Estimates, from a fitted model

ML-estimated modulus of compression [GPa]:
Mo0.03W0.97 314
PbICl (lead chloride iodide) 24.9
AlIn4Se4 30.0
EuCoO3 177
Si10Fe2La 129
Si13Ru2 137
tetragonal Sr2Nb2As2O (I4/mmm) 83
KCoSi2O6 87
Y7Yb0.5Gd0.5O12 148
InBSe3 34.2
Zr2S 129
Sc7N3 111
Ir0.67Se1.98Te0.02 93
LaNb0.6Ta0.4O4 128
FeCoNb 210
NdMnGeO5 139